Surrogate-model predictions

4H-SiC, diffusion of interstitial Ni, 1+ charge state; ML-HSE06 hybrid DFT; migration barrier: 1.72 eV
ZnS in F-43m, Ti migration by the vacancy mechanism, zinc-blende, on Zn's site, paired with a vacancy of Zn, charge 0; surrogate HSE06 hybrid DFT; migration barrier: 1.53 eV
GaN, defect pair of a Be dopant on a Ga site and a Sr dopant on a Ga site; surrogate HSE06 hybrid DFT (remark: shallow levels aren't counted); (−1/−2) thermodynamic transition level above the valence band edge: 1.58 eV
ZnO, defect pair of a Ga dopant on a Zn site and interstitial C; ML-estimated HSE06 hybrid DFT (remark: shallow levels aren't counted); (+2/+1) thermodynamic transition level above the valence band edge: 1.14 eV
θ-Al2O3 in C2/m, Ta on Al's site next to a vacancy of Al; ML-estimated HSE06 hybrid DFT; E_bind for (Ta_Al–V_Al)′ from Ta_Al^•• + V_Al′′′ (positive = bound): 3.24 eV
baddeleyite-type HfO2, defect pair of interstitial H and interstitial Na; surrogate HSE06 hybrid DFT; E_bind for Fermi energy at mid-gap (positive = bound): -0.09 eV
wurtzite AlN in P63mc, S on N's site next to Se on N's site; ML-HSE06 hybrid DFT; E_bind for neutral defects (positive = bound): 0.29 eV
β-Si3N4, defect pair of a C dopant on a Si site and a Zr dopant on a Si site; estimated HSE06 hybrid DFT (remark: shallow levels aren't counted); (+1/0) thermodynamic transition level above the valence band edge: 0.74 eV
β-Ga2O3, defect pair of a Mg dopant on a Ga site and interstitial Mn; ML-predicted HSE06 hybrid DFT; E_bind for (Mg_Ga–Mn_i)′ from Mg_Ga′ + Mn_i^× (positive = bound): 0.2 eV
cubic Sc2O3, defect pair of a F dopant on an O site and a N dopant on an O site; ML-predicted HSE06 hybrid DFT; E_bind for (F_O–N_O)^× from F_O^• + N_O′ (positive = bound): 0.38 eV
Ge, defect pair of substitutional In and substitutional O; ML-predicted HSE06 hybrid DFT; E_bind for (In_Ge–O_Ge)^• from In_Ge′ + O_Ge^•• (positive = bound): 1.64 eV
Si, defect pair of interstitial C and interstitial Cr; estimated HSE06 hybrid DFT; E_bind for neutral defects (positive = bound): 2.21 eV
alpha-quartz GeO2 in P3121, N on O's site next to Sn on Ge's site; ML-predicted HSE06 hybrid DFT; E_bind for neutral defects (positive = bound): 0.06 eV
HfZrO4 in Pc, C on Hf's site next to Si on Hf's site, an ordered alloy; ML-estimated HSE06 hybrid DFT (remark: shallow levels aren't counted); (−4/−5) thermodynamic transition level below the conduction band edge: 0.26 eV
C in Fd-3m, Sb on C's site next to interstitial Be; surrogate HSE06 hybrid DFT; E_bind for (Sb_C–Be_i)^• from Sb_C^• + Be_i^× (positive = bound): 0.33 eV
h-BN in P63/mmc, defect pair of a C dopant on a N site and a Si dopant on a B site; ML-HSE06 hybrid DFT; E_bind for neutral defects (positive = bound): 2.96 eV